A fitted model's guesses for possibly hypothetical materials (not first-principles results)

BaNi4Se2Br6O24 [#62] by ML-r2SCAN+U => bulk modulus 49.2 GPa
NaCu15Mo8O32 [#5] by ML-r²SCAN => bulk modulus 40.6 GPa
Mn2ZrO6 [#60] by ML-r2SCAN+U => bulk modulus 217 GPa
Ge3Sn7O20 [P-6] by ML-r²SCAN => bulk modulus 150 GPa